Output of a DFT surrogate (not first-principles results)

When glassy FeGeP (atomic ratio Fe:Ge:P = 71:17:12) is calculated with ML-DFT-r2SCAN (remark: a learned potential made the glass), the ρ is 7.4 g/cm3. When LaCH glass (atomic ratio La:C:H = 34:58:8, density 2.474 g/cm³) is calculated with ML-r2SCAN+rVV10 (remark: a learned potential made the glass), the elastic modulus (E) is 103 GPa. We ran ML-r2SCAN+rVV10 with HSE06 band edges on a cubic CuBr (110)/rhombohedral SrCN2 (01-12) heterostructure and found that its valence band offset Ev(CuBr) − Ev(SrCN2) is 1.1 eV. We ran ML-DFT-r2SCAN on a neutral Fe vacancy defect in Fe5Te4 in #99 (at the Fe-rich extreme) and found that its E_f is 0.1 eV. We ran ML-r2SCAN+rVV10 with HSE06 band edges on a NbS2 contact to 1L-MoSi2N4 (remark: this method failed a lab check) and found that its electron barrier height is 2.0 eV. When Al0.1875Ga0.8125As0.3125Sb0.6875/AlAs0.3125Sb0.6875 on In0.5625Ga0.4375As(110) is calculated with ML-HSE06+SOC (remark: this method failed a lab check), the conduction band offset Ec(AlAs0.3125Sb0.6875) − Ec(Al0.1875Ga0.8125As0.3125Sb0.6875) is 0.0 eV. We ran ML-DFT-HSE06 on K2GaRuO6 in Pm-3m and found that its predicted band-gap energy is 0.1 eV. When MoOs on amorphous HfO2 is calculated with ML-DFT-r2SCAN (remark: a learned potential made the glass), the unrelaxed work of adhesion is 2.8 J m⁻². When Sc–La–Si–O glass (20.5 at.% Sc, 15.7 at.% La, 3.1 at.% Si and 60.6 at.% O) is calculated with ML-DFT-r2SCAN (remark: a learned potential made the glass), the predicted band gap (tail states included) is 4.0 eV. We ran ML-DFT-r2SCAN on CoGa3 on InAs(110) and found that its interfacial energy σ is 0.8 J m⁻². When trigonal CdAs2O6 (10-12) on a cubic Si (110) substrate is calculated with ML-r2SCAN+rVV10 (remark: this method failed a lab check), the ideal work of separation is 2.6 J m⁻². We ran ML-DFT-r2SCAN on a film of crystalline W3ZrN4 on ZrO2, with 4.5 O/nm² at the interface (remark: a learned potential made the glass; this method failed a lab check) and found that its effective gate work function φm,eff is 4.4 eV. We ran ML-r2SCAN+rVV10 with HSE06 band edges on monolayer MoTe2 on AuIn2(111) (remark: this method failed a lab check) and found that its electron barrier height is 0.5 eV. We ran ML-DFT-r2SCAN on ScTb3N4 in Pmn21 (temperature: 300) and found that its directionally averaged lattice thermal conductivity κl at 300 K for a monoisotopic composition (Peierls–Boltzmann equation, r2SCAN) is 20 W/(m·K). We ran ML-r2SCAN with hybrid band edges on Ti0.6La0.4O1.31N0.33/AlGaAs2 (remark: a learned potential made the glass; this method failed a lab check) and found that its electron barrier height is 0.4 eV. We ran ML-DFT-r2SCAN on glassy HfCoB (atomic ratio Hf:Co:B = 53:31:16) (remark: a learned potential made the glass) and found that its formation energy relative to the pure elements is -0.2 eV atom⁻¹.